ML estimates for possibly hypothetical materials.

Au (111) on Mg-terminated KMgF3 (001) / ML-r²SCAN+rVV10 with HSE06 band edges / E_c − E_F at the interface 5.5 eV
BaVO4 in C2/m / ML-r²SCAN+U and HSE06 / static dielectric constant 10
K5Co8S10 in P1 / ML-DFT (r2SCAN) / electron band mass 8 m0
SbPdAl3 in I4mm, neutral vacant Al site, under aluminum-rich conditions / ML-DFT (r2SCAN) / formation enthalpy 1.1 eV
Ta2NbW3 in Cmmm / ML-DFT (r2SCAN) / G 74 GPa
Mg (10-10)–ML ZrS3 interface / ML-r²SCAN+rVV10 / energy per unit area to separate the interface into unrelaxed slabs 2.5 J/m2
La2Y3B10Rh5O30 in C2/c / ML-r²SCAN+U / effective mass of holes 8 m0
Si (110)/ScCo interface, with Sb segregated at the interface / ML-r²SCAN with HSE06 band edges (remark: this method failed a lab check) / E_c − E_F at the interface 0.2 eV
Ba12Cd2As11P6 in C2/m / ML-r²SCAN+rVV10 / formation energy from the elements -1.1 eV/atom
amorphous Si24.7Sr11.6La1.1O62.6 / ML-DFT (r2SCAN) (remark: a learned potential made the glass) / form. energy -3.1 eV/atom
In5Se8 in P-42m, (001) surface / ML-DFT (r2SCAN) / vacuum work function 6.3 eV
Ti3C2 in Pnma / ML-DFT (r2SCAN) / bulk modulus K 206 GPa